At the ML-r2SCAN+rVV10 with HSE06 band edges level, monolayer GaS contacted by Bi(011̄2) (remark: this method failed a lab check) shows an electron barrier of 0.6 eV.
According to ML-r2SCAN+rVV10 with HSE06 band edges, monolayer WSi₂N₄ contacted by Td-MoTe₂ (remark: this method failed a lab check) has an electron barrier of 1.7 eV.
At the ML-r2SCAN+rVV10 with HSE06 band edges level, monolayer ZrS₃ contacted by In(001) (remark: this method failed a lab check) shows an electron barrier of 0.1 eV.
At the ML-r2SCAN+rVV10 with HSE06 band edges level, monolayer phosphorene contacted by Co(0001) (remark: this method failed a lab check) shows an electron barrier of 0.6 eV.